Estimates from a network trained on simulations for possibly hypothetical materials (not first-principles results):

We ran ML-DFT (r2SCAN) on KTeF5 (Pbcm) and found that its gap to the next-higher conduction band is 0.1 eV.
When MgHfS3 (Pnma) is calculated with ML-DFT (r2SCAN), the gap to the next-higher conduction band is 0.0 eV.